ML-r²SCAN predicts that Nb$_{3}$Ti deposited on a-HfO$_{2}$, with 4.5 interfacial O atoms per nm² (remark: a learned potential made the glass) has an unrelaxed W$_{ad}$ of 3.30 J/m^2.

ML-r²SCAN predicts that Ga$_{3}$Ir deposited on a-HfO$_{2}$, with 4.5 interfacial O atoms per nm² (remark: a learned potential made the glass) has an unrelaxed W$_{ad}$ of 2.65 J/m^2.

ML-r²SCAN gives Al$_{3}$Sr deposited on a-HfO$_{2}$ (remark: a learned potential made the glass) an unrelaxed W$_{ad}$ of 1.93 J/m^2.

ML-r²SCAN predicts that crystalline V$_{3}$Ta deposited on a-HfO$_{2}$ (remark: a learned potential made the glass) has an unrelaxed W$_{ad}$ of 3.71 J/m^2.